In place of calculations or measurements, all entries below give a machine-learned model's estimate of what the named method would yield. Some random noise has been added.

[surrogate r2SCAN] The bulk-to-interface transfer energy (dopant energy at the best interface site minus that in the semiconductor) for substitutional Sb on the Si site at the junction of PdGa and Si(111) (remark: an idealized interface) is -1.16 eV.
Checked the surrogate r2SCAN interfacial segregation energy for YCu5 on Si(110) with a single Ru interstitial at the interface (remark: an idealized interface) and got about -2.9 eV.
The minimum segregation energy (interface minus semiconductor interior, at the most favourable site) obtained with surrogate r2SCAN for interstitial Cl at the plane of contact between Ga and Si(111) (remark: an idealized interface) is -3.9 eV.
The surrogate r2SCAN value of the segregation energy for Sb on a host lattice site at the junction of FeB4 and Si(110) (remark: an idealized interface) is -0.7 eV.
Next is an interstitial Na atom at the interface of Y on Si(110) (remark: an idealized interface), where surrogate r2SCAN puts the interface segregation energy (lowest-energy interface site minus semiconductor bulk site) at -3.1 eV.
For one C atom in an interstitial position placed at the Cd-on-Si(110) interface (remark: an idealized interface), we find the surrogate r2SCAN interface segregation energy (referenced to the dopant inside the semiconductor, negative if the best interface site attracts it) to be about -1.5 eV.
For reference, the surrogate r2SCAN minimum segregation energy (interface minus semiconductor interior, at the most favourable site) for CaGe (CrB type) on Si(110) with the C-on-Si substitution at the interface (remark: an idealized interface) is about -0.4 eV.
